These calculated values have been blurred a little, so none is exact

We ran approximate r2SCAN on B migration by the interstitial mechanism in Si (Fd-3m) (diamond-cubic, charge -1) and found that its migration barrier (in all three dimensions) is 0.7 eV.